Estimated by a model fitted to DFT

ML-estimated r²SCAN+rVV10 predicts that scandium arsenide (100) grown on silver tetrafluoroaurate (100) (remark: this method failed a lab check: work of separation) has a work of separation of 2.4 J/m². ML-estimated r²SCAN+rVV10 gives I4/mmm ZrAl3(001) on Fm-3m PrH2(110) a work of separation of 1.5 J/m². ML-estimated r²SCAN+rVV10 predicts that MnGa(001) grown on strontium(101̄1) has a work of separation of 2 J/m². ML-estimated r²SCAN+rVV10 gives P63/mmc NiSb(0001) on Fm-3m Cu(110) a work of separation of 3.4 J/m². ML-estimated r²SCAN+rVV10 predicts that R-3m GeSb2Te4(0001) on I-42d AgGaTe2(110) has a work of separation of 0.2 J/m². ML-estimated r²SCAN+rVV10 predicts that germanium(111) grown on barium aluminate (0001) has a work of separation of 1 J/m². ML-estimated r²SCAN+rVV10 gives germanium monosulfide (001) grown on strontium hydride (100) a work of separation of 0.4 J/m². ML-estimated r²SCAN+rVV10 predicts that Pm-3n Nb3Ge(100) on P6/mmm TaB2(0001) has a work of separation of 4.8 J/m². ML-estimated r²SCAN+rVV10 predicts that scandium trialuminide (100) grown on TmTl(110) has a work of separation of 2 J/m². ML-estimated r²SCAN+rVV10 predicts that triiron aluminide (100) grown on lanthanum yttrium oxide (001) (remark: this method failed a lab check: work of separation) has a work of separation of 1.6 J/m². ML-estimated r²SCAN+rVV10 predicts that SrZnF₄(101) grown on SrGd₂O₄(001) has a work of separation of 1.4 J/m². ML-estimated r²SCAN+rVV10 gives P42/mnm MoO2(100) on Pnma CoB(110) a work of separation of 1.9 J/m². ML-estimated r²SCAN+rVV10 predicts that dititanium carbide (111) grown on magnesium(101̄0) has a work of separation of 2.9 J/m². ML-estimated r²SCAN+rVV10 predicts that protactinium(110) grown on thallium fluoride (100) (remark: this method failed a lab check: work of separation) has a work of separation of 1.3 J/m². ML-estimated r²SCAN+rVV10 predicts that NdHg(111) grown on strontium titanate (100) (remark: this method failed a lab check: work of separation) has a work of separation of 1.9 J/m². ML-estimated r²SCAN+rVV10 predicts that yttrium dihydride (111) grown on Ca₄P₂O(001) (remark: this method failed a lab check: work of separation) has a work of separation of 0.7 J/m². ML-estimated r²SCAN+rVV10 predicts that P63/mmc Mo2GaC(0001) on R-3m NaLuS2(0001) (remark: this method failed a lab check: work of separation) has a work of separation of 0.5 J/m². ML-estimated r²SCAN+rVV10 predicts that Pm-3m BaMoO3(100) on Pm-3m YPd3(110) has a work of separation of 2.3 J/m². ML-estimated r²SCAN+rVV10 gives the antimony(0001)/orthorhombic perovskite-type sodium tantalate (010) interface (remark: this method failed a lab check: a work of adhesion's change between two substrates) a work of separation of 0.3 J/m². ML-estimated r²SCAN+rVV10 gives Zr₅Te₄(100) grown on iron(100) a work of separation of 1.9 J/m². ML-estimated r²SCAN+rVV10 predicts that YPt₂(111) grown on holmium(0001) has a work of separation of 3.8 J/m². ML-estimated r²SCAN+rVV10 predicts that I4/mmm HfH2(101) on Cmc21 Zn2PN3(100) (remark: this method failed a lab check: work of separation) has a work of separation of 1.6 J/m². ML-estimated r²SCAN+rVV10 gives FeNi₃(100) grown on cesium hydride (110) (remark: this method failed a lab check: work of separation) a work of separation of 1.1 J/m². ML-estimated r²SCAN+rVV10 gives molybdenum(110) grown on NaInSe₂(101̄4) (remark: this method failed a lab check: work of separation) a work of separation of 2 J/m². ML-estimated r²SCAN+rVV10 predicts that Au(111) on YVO4(110) (zircon structure) (remark: this method failed a lab check: a work of adhesion's change between two substrates) has a work of separation of 0.5 J/m². ML-estimated r²SCAN+rVV10 gives the aluminum(001)/spinel-type zinc aluminate (001) interface (remark: this method failed a lab check: a work of adhesion's change between two substrates) a work of separation of 1.3 J/m². ML-estimated r²SCAN+rVV10 predicts that antimony(0001) grown on Pd₂B(010) has a work of separation of 1.3 J/m². ML-estimated r²SCAN+rVV10 gives Mo₃Ge(100) grown on manganese(II) fluoride (100) (remark: this method failed a lab check: work of separation) a work of separation of 1.3 J/m². ML-estimated r²SCAN+rVV10 gives scandium trialuminide (111) grown on tungsten carbide (101̄0) a work of separation of 3.5 J/m².